compound & space group & system & theory & remark & result \\
\hline
Pm-3m SrMg(100) on I4/mcm Ta2B(001) & - & - & ML-r²SCAN+rVV10 & this method failed a lab check & interfacial work of separation 2.64 J/m^2 \\
C18H12Br2O4 & P21 & - & ML-r²SCAN+rVV10 & - & m_h 6.5 mₑ \\
Ba3GeN4Zn & Pnna & - & ML-r²SCAN & - & static dielectric constant ε_0 22.9 \\
AsCd2P3Si2 & C2 & Si-site Al & ML-HSE06 & further charges may be stable & charge-state transition level (0/−) referenced to the VBM 0.02 eV \\
C14Cs17Br5O & P-1 & - & ML-r²SCAN+rVV10 & - & m_h 7.8 mₑ \\
Zr3K2CoO & Fd-3m & - & ML-r²SCAN & - & compression modulus 49.0 GPa \\
ditantalum nitride & I4/mcm & pair of N_Ta and Ta_N antisite defects, charge: 0 & ML-r²SCAN & - & formation energy of a close antisite pair 11.00 eV \\
La2MgTe5Zn & Cmc21 & Te-site Sr & ML-r²SCAN+rVV10 with HSE06 band edges & further charges may be stable & charge-state transition level (+/0) referenced to the VBM 1.16 eV \\